Compound, Space group, Theory, Elastic constant (C44) [GPa]
orthorhombic Au₄₈PdAg₁₄Cu₂Al₇, Amm2, ML-r2SCAN meta-GGA, 27.2
trigonal PtCuScLi, P-3, ML-r2SCAN meta-GGA, 34.0